Approximate values from a learned model for real and hypothetical materials (not simulated directly):

Formula	Symmetry	System	Functional	Remark	Result
Al host with Pt solute at T = 800 K	-	-	ML-r²SCAN	-	grain-boundary segregation free energy ΔG$_{seg}$ -0.56 eV
Sr$_{6}$AsPBr$_{6}$	I4$_{1}$32, no. 214	calculated at 300 K	ML-r2SCAN+rVV10	-	phonon thermal conductivity of the isotopically pure crystal 1.19 W/(m·K)
Ba5YCr2IrO13	Pmm2	-	ML-r²SCAN	without LO-TO splitting	maximum zone-center phonon frequency (no LO-TO splitting) 790 1/cm
Sr$_{2}$Y$_{3}$HfZnBiSe$_{11}$	P1, no. 1	-	ML-r2SCAN+rVV10	-	hole eff. mass 0.97 m_e
ZrAl3 on BAs(001)	-	-	ML-r2SCAN with HSE06 band edges	this method failed a lab check	Schottky barrier to the conduction band 1.14 eV
glassy Ge$_{12}$Si$_{11}$Te$_{77}$	-	-	an ML model of a learned potential	-	mass per unit volume 5.05 g cm⁻³
C$_{6}$H$_{3}$Li$_{2}$Br$_{3}$O$_{7}$	R$\bar{3}$m, no. 166	-	ML-r2SCAN+rVV10	-	B$_{0}$ 22.5 GPa
KPtAtO6	P312	(0001) surface	ML-r²SCAN	-	surface formation energy 0.33 J/m²
SrThNb$_{2}$O$_{8}$(021) slab	C2, no. 5	-	ML-r²SCAN	-	surface formation energy 1.05 J/m²
Pmc2$_{1}$ ScAlN$_{2}$(010) [wurtzite (10-10)]/I4/m Sr$_{2}$CaWO$_{6}$(112)	-	-	ML-r2SCAN+rVV10	this method failed a lab check	work of separation 1.87 J/m²
Co4ZnSi2	P4/nmm	-	ML-r²SCAN	-	estimated band-gap energy 0.00 eV
Be$_{3}$ZnSe$_{4}$	P$\bar{4}$3m, no. 215	-	ML-HSEsol	-	high-frequency dielectric constant 5.67
HfW2 on AlSb(001)	-	-	ML-r²SCAN	-	energy per unit interface area 0.94 J/m²
Bi4O4S3	Amm2	-	ML-r²SCAN	-	low-frequency dielectric constant 83
Cu$_{18}$Pt$_{8}$ZnGaSb$_{8}$Te$_{12}$(001) slab	Pm, no. 6	-	an ML model of the study of adsorption in HSE06 (starting from r2SCAN+rVV10's structures)	-	HSE06 adsorption energy of CO -0.75 eV
glassy Sn$_{0.56}$Zn$_{0.22}$Zr$_{0.12}$In$_{0.1}$O$_{1.73}$	-	-	ML-r2SCAN+rVV10	a learned potential made the glass	formation energy per atom -1.97 eV atom⁻¹
Rb$_{6}$SrCaF$_{10}$	Pbca, no. 61	-	ML-r²SCAN	-	high-frequency dielectric constant 2.00
Pb3Zr2TiO9	Cm	-	ML-r2SCAN and HSE06	-	high-frequency dielectric constant 5.37
CuPd(110)/LaOCl(001) interface	-	-	ML-r2SCAN+rVV10 with HSE06 band edges	-	Schottky barrier to the conduction band 1.97 eV
glassy SiAlO$_{x}$N$_{y}$ (Si:Al = 88:12, O:N = 69:31)	-	-	ML-r²SCAN	a learned potential made the glass	ε(0) 5.61
amorphous Hf54Al42Ti4 oxide	-	-	ML-r2SCAN+rVV10	a learned potential made the glass	E 153 GPa
Fm-3m KF(100) on Pm-3m ScF3(110)	-	-	ML-r2SCAN+rVV10	this method failed a lab check	work of separation 0.59 J/m²
SrPb$_{2}$(11$\bar{2}$2) slab	P6/mmm, no. 191	-	ML-r2SCAN+rVV10	-	vacuum work function 3.45 eV
NbAgCo$_{4}$	F$\bar{4}$3m, no. 216	-	ML-r²SCAN	-	free-carrier plasma frequency 3.47 eV